# Output of a DFT surrogate for real and hypothetical materials

| crystal | method | remark | predicted gap without tail states [eV] |
|---|---|---|---|
| amorphous As25Sb9S59Se7 | ML-r2SCAN+D3 | a learned potential made the glass | 1.85 |